ML estimates

When rhombohedral Mo3Be (space group R-3m) is calculated with ML-DFT-r2SCAN, the elastic shear modulus is 109 GPa. When the ZnTi3C2 MAX phase (10-10) surface is calculated with ML-DFT-r2SCAN, the vacuum work function is 3.67 eV. We ran ML-DFT-r2SCAN on cubic La4C (space group Pm-3m) and found that its estimated band-gap energy is 0.00 eV. We ran ML-DFT-r2SCAN on the orthorhombic SrLu2Se4 (101) surface (space group Pnma) (from the bulk band edges) and found that its ionization potential (IP) is 5.94 eV. When monoclinic Mn2Sb3O6Br (space group P2/c) is calculated with ML-DFT-HSE06, the estimated band-gap energy is 3.23 eV. When a neutral Sc vacancy in YScO3 (space group P63cm) (Sc-rich) is calculated with ML-DFT-r2SCAN, the formation energy E_f is 13.34 eV. We ran ML-DFT-r2SCAN on Zr3Ti/Al2O3 (remark: a learned potential made the glass) and found that its work of separation W_sep without relaxation is 3.87 J m-2. When triclinic Zn2Te2Mo15S48 (space group P1) is calculated with ML-r2SCAN+rVV10, the B0 is 31.8 GPa. When a film of trigonal Ti2O (0001) on cubic PbS (100), lattice match 2 is calculated with ML-r2SCAN+rVV10 (remark: this method failed a lab check), the work of separation is 3.10 J m-2. We ran ML-HSE06 + spin-orbit coupling on the interface of Ga0.8125Al0.1875Sb with In0.4375Al0.5625As0.9375Sb0.0625, (001) orientation, at the in-plane lattice constant of AlAs0.125Sb0.875 (remark: this method failed a lab check) and found that its ΔEc (In0.4375Al0.5625As0.9375Sb0.0625 relative to Al0.1875Ga0.8125Sb) is -0.41 eV. When monoclinic CuMn(CO3)2 (space group C2/m) is calculated with ML-r2SCAN+U, the estimated band-gap energy is 1.18 eV. When a barium-site vacancy (V(Ba)) in monoclinic Ba3BiAs (space group P21/c) is calculated with an ML model of the study of a defect (r2SCAN, against HSE06's band edges) (remark: further charges may be stable), the defect formation energy (DFE) with EF at the center of the band gap, under defect-favoring growth conditions is 1.90 eV. We ran ML-r2SCAN+rVV10 with HSE06 band edges on monoclinic Cu2SiS3 (010) on tetragonal InGaAs2 (100) [zincblende (110)] and found that its ΔEv (Cu2SiS3 relative to InGaAs2) is -0.36 eV. When the (211) surface of Ni2AgIn2 (space group P4/mbm) is calculated with ML-DFT-r2SCAN, the surface energy is 1.09 J m-2. We ran ML-DFT-r2SCAN on the monoclinic KRhF4 (010) surface (space group C2/c) (from the bulk band edges) and found that its ionization potential (IP) is 5.18 eV. When the interface of Al0.75In0.25Sb with AlSb, (001) orientation, at the in-plane lattice constant of GaSb is calculated with ML-HSE06 + spin-orbit coupling (remark: this method failed a lab check), the ΔEc (AlSb relative to In0.25Al0.75Sb) is 0.01 eV. We ran ML-r2SCAN with HSE06's shift on amorphous La50Ti29Zr15Fe6 oxide (remark: a learned potential made the glass; this method failed a lab check) and found that its estimated optical band gap (Tauc) is 4.52 eV. We ran ML-DFT-HSE06 on Bi2CaO4 (space group P42/ncm) and found that its formation energy from the elements is -1.66 eV/atom. We ran ML-r2SCAN+U on monoclinic MnW(PO4)2 (space group P21/m) and found that its B0 is 48.3 GPa. We ran ML-r2SCAN+rVV10 on a neutral K vacancy in K2Mg3Te4 (space group P1) (K-rich) and found that its formation energy E_f is 3.19 eV. We ran ML-DFT-HSE06 on Mn2V4O9 (space group P-1) and found that its estimated band-gap energy is 1.80 eV. We ran ML-r2SCAN+U on triclinic ZrGa(BO3)2 (space group P-1) (remark: without LO-TO splitting) and found that its top zone-centre optical mode is 1306 cm⁻¹. We ran an ML model of a dielectric-dependent hybrid + spin-orbit coupling on the interface of BaGe0.5Ti0.5O3 with AgNbO3, (001) orientation, at the in-plane lattice constant of CaTiO3 (remark: this method failed a lab check) and found that its ΔEc (AgNbO3 relative to BaTi0.5Ge0.5O3) is -1.61 eV. When monoclinic MgCo2Se2S4O15 (space group C2/c) is calculated with ML-DFT-r2SCAN, the hole effective mass is 14.7 m0.